Estimates, from a fitted model

# ML-estimated band gap [eV]; ML-estimated volume per atom [Å³]
HGdPtO3 (C2/m): 2.33 11.8
RbCrAs2Se7: 1.17 27
K4ZrSe4: 2.78 34
Al0.14Ga0.86As: 1.58 23
CsTl0.9Cl0.87Br2.13: 2.25 37
Ti4Se3F9: 1.55 15.7
Y9Tm3Co2S20: 1.47 21
Sr5Cu6As4S7: 1.38 20